ML-DFT-r2SCAN gives SiGeAs [C2] (at 300 K) a lattice component of thermal diffusivity of 16.3 mm²/s.
ML-DFT-r2SCAN predicts that Si$_3$Sn$_3$Sb$_4$O$_{18}$ [P6$_3$/mmc, No. 194] (at 300 K) has a lattice component of thermal diffusivity of 1.26 mm²/s.
ML-DFT-r2SCAN predicts that CaYO$_3$H [P2$_1$/c, No. 14] (at 300 K) has a lattice component of thermal diffusivity of 1.95 mm²/s.
ML-r2SCAN+rVV10 gives Ca2HgZnSe4 [I-42m] (at 300 K) a lattice component of thermal diffusivity of 0.68 mm²/s.
ML-DFT-r2SCAN gives NaKGeO$_3$ [Cmcm, No. 63] (at 300 K) a lattice component of thermal diffusivity of 1.32 mm²/s.
ML-r2SCAN+rVV10 gives PdBa$_2$Sb [Fm$\bar{3}$m, No. 225] (at 300 K) a lattice component of thermal diffusivity of 0.76 mm²/s.
ML-r2SCAN+rVV10 gives GaSbTe [P4$_1$2$_1$2, No. 92] (at 300 K) a lattice component of thermal diffusivity of 2.66 mm²/s.
ML-DFT-r2SCAN gives TiBi$_2$CaO$_8$ [P2/m, No. 10] (at 300 K) a lattice component of thermal diffusivity of 1.63 mm²/s.
ML-DFT-r2SCAN predicts that AlZn$_2$AgS$_4$ [I4/mmm, No. 139] (at 300 K) has a lattice component of thermal diffusivity of 1.43 mm²/s.
ML-r2SCAN+U predicts that BiCr$_3$B$_4$O$_{12}$ [R32, No. 155] (at 300 K) has a lattice component of thermal diffusivity of 3.31 mm²/s.
ML-DFT-r2SCAN predicts that Sr$_2$Se$_2$O$_7$ [Cm, No. 8] (at 300 K) has a lattice component of thermal diffusivity of 0.71 mm²/s.
ML-r2SCAN+U gives ZnMnSm$_3$K$_3$O$_9$ [P4/nmm, No. 129] (at 300 K) a lattice component of thermal diffusivity of 1.24 mm²/s.
ML-DFT-r2SCAN predicts that In$_4$C$_3$ [I$\bar{4}$3d, No. 220] (at 300 K) has a lattice component of thermal diffusivity of 4.0 mm²/s.
ML-r2SCAN+rVV10 predicts that Tl$_2$CaSr$_2$As$_4$ [C2/m, No. 12] (at 300 K) has a lattice component of thermal diffusivity of 0.69 mm²/s.
ML-DFT-r2SCAN predicts that yttrium fluoride [P$\bar{3}$c1, No. 165] (at 300 K) has a lattice component of thermal diffusivity of 0.66 mm²/s.
ML-DFT-r2SCAN predicts that BiF3 [I432] (at 300 K) has a lattice component of thermal diffusivity of 0.54 mm²/s.